Machine-learning estimates, not calculations

Formula; Space group; System; Method; Remark; Result
α-Al2O3; -; Na interstitial in the first coordination shell of C occupying one Al site; surrogate HSE06; -; defect-pair binding energy for C_Al(-3) + Na_i(-1) → C_Al–Na_i(-4) 4.17 eV
monoclinic HfO2; -; nearest-neighbor pair of a Si atom occupying a Hf site and substitutional Sc on the Hf sublattice; ML-estimated HSE06; -; binding energy when E_F lies at mid-gap 0.25 eV
bulk 2H-WS2; -; extra S atom between lattice sites and Sc occupying one W site side by side; ML-HSE06; -; pair binding energy for a Fermi level at the valence band's top 0.78 eV
zinc-blende InP; -; Mo-on-In substitution adjacent to a single Sn atom replacing In; ML-estimated HSE06; -; binding energy (positive if they attract) (Mo_In(-1) + Sn_In(+1) → Mo_In–Sn_In(0)) 0.28 eV
diamond-cubic Ge; Fd-3m; Pt substituting for Ge adjacent to C at a site normally held by Ge; ML-HSE06; shallow levels aren't counted; thermodynamic 0/-1 level above the valence band 0.49 eV
alpha-quartz SiO2; -; F on O's site next to P on O's site; estimated HSE06; shallow levels aren't counted; ε(+1/0) − E_V 2.11 eV
bixbyite In2O3; Ia-3; nearest-neighbour pair of the K interstitial and In at a site normally held by O; estimated HSE06; -; equilibrium binding energy at the host's own trapped hole's level -2.37 eV
3C-SiC; -; extra, interstitial H atom next to a Ni_i interstitial; surrogate HSE06; shallow levels aren't counted; ε(+2/+1) above the valence band maximum 0.01 eV
Y2O3; -; vacancy-mediated Cu_Y (V_Y partner) in charge state -4, bixbyite; ML-r2SCAN; -; migration barrier 2.11 eV
hexagonal La2O3; -; complex of substitutional Mg on the La sublattice and a Cr atom at an interstitial site; ML-estimated HSE06; shallow levels aren't counted; ε(-2/-3) − E_V 5.29 eV
zinc-blende BAs; -; interstitial Mo in charge state +3; estimated r2SCAN; -; migration barrier 2.73 eV
beta-Si3N4; -; Cd_Si-Sn_Si complex; ML-estimated HSE06; -; binding energy for E_F pinned at the conduction band's bottom -1.47 eV
rutile SnO2; -; interstitial Mn and Nb occupying one Sn site side by side; surrogate HSE06; -; equilibrium binding energy at the valence band's top -1.1 eV
wurtzite AlN; P63mc; Mg on Al's site next to interstitial N; surrogate HSE06; -; binding energy (Fermi level at the valence band's top) 1.68 eV
zinc-blende AlAs; F-43m; Ag_Al substitution next to an As vacancy; estimated HSE06; -; energy released by the reaction Ag_Al(-1) + v_As(+1) → Ag_Al–v_As(0) 1.89 eV
InGaZnO4; P2/m; nearest-neighbor pair of a Re atom occupying a Ga site and a Ga_Zn substitution, an ordered alloy; estimated HSE06; shallow levels aren't counted; transition level above valence band (+5/+4) 0.9 eV
HfZrO4; Pc; nearest-neighbour pair of the C_Hf substitutional defect and substitutional Ta on the Hf site, an ordered alloy; surrogate HSE06; -; binding energy (positive if they attract) (C_Hf(0) + Ta_Hf(+1) → C_Hf–Ta_Hf(+1)) 0.56 eV
InGaAs2; P-4m2; mobile interstitial Fe [+3], ordered zinc-blende; estimated r2SCAN; -; migration barrier 0.82 eV
ZnSe; F-43m; vacancy-mediated W diffusion, zinc-blende, on Zn's site, paired with a vacancy of Zn, charge -1; surrogate r2SCAN; -; energy barrier for diffusion (excluding formation) 1.84 eV
Ru; P63/mmc; H on the Ru site paired with a Ru vacancy, hcp; surrogate r2SCAN; -; migration enthalpy 1.14 eV
hexagonal BN; -; Cl_N-K_B complex; surrogate HSE06; shallow levels aren't counted; location of ε(-1/-2) above the valence band edge 5.22 eV
cuprite Cu2O; -; nearest-neighbor pair of nitrogen in place of one oxygen atom and a lithium atom occupying a copper site; ML-estimated HSE06; -; pair binding energy at total charge +1 0.13 eV
Ag; -; F_Ag-V_Ag pair, fcc; ML-estimated r2SCAN; -; activation energy for migration 0.47 eV
orthorhombic Si2N2O; -; S_N-H_i pair; ML-HSE06; -; binding energy for S_N(-1) + H_i(-1) → S_N–H_i(-2) -0.33 eV
GaSb; -; Ta_Ga + V_Ga complex in charge state 0, zinc-blende; ML-estimated r2SCAN; -; hopping barrier for long-range diffusion 1.92 eV
monoclinic ZrO2; -; Ba on Zr's site next to Ti on Zr's site; ML-HSE06; shallow levels aren't counted; depth of the 0/-2 level below the CBM 3.46 eV
TaC; Fm-3m; Te_Ta with a neighbouring V_Ta, rock-salt; ML-predicted r2SCAN; -; migration barrier 5.14 eV
LaAlO3; R-3c; Pd migration by the interstitial mechanism, rhombohedral, charge 0; ML-r2SCAN; -; kinetic barrier to long-range diffusion 1.23 eV
fcc Pt; -; interstitial F; surrogate r2SCAN; -; migration energy 0.97 eV
wurtzite ZnO; P63mc; single Zr atom replacing Zn next to interstitial C; ML-predicted HSE06; -; E_B (neutral) 0.56 eV
C; Fd-3m; complex of B replacing a C atom and Re in place of one C atom; surrogate HSE06; -; E_B (neutral) 5.62 eV
zinc-blende GaAs; F-43m; arsenic at a gallium site paired with interstitial lithium; ML-estimated HSE06; shallow levels aren't counted; charge transition level (+1/-1) below the conduction band minimum 0.03 eV